ML estimates (not simulated directly):

We ran ML-r2SCAN on tetragonal ScTiSn [I4/mmm, No. 139] and found that its predicted Eg^SOC is 0.0 eV.
We ran ML-HSE06 on orthorhombic VLaO₄ [Imm2, No. 44] and found that its predicted Eg^SOC is 4.6 eV.
We ran ML-HSE06 on tetragonal K₅LiO₂Se [P4/mmm, No. 123] and found that its predicted Eg^SOC is 2.2 eV.
We ran ML-r²SCAN+U on CaNi(TeO3)2 [Cmc21] and found that its predicted Eg^SOC is 3.2 eV.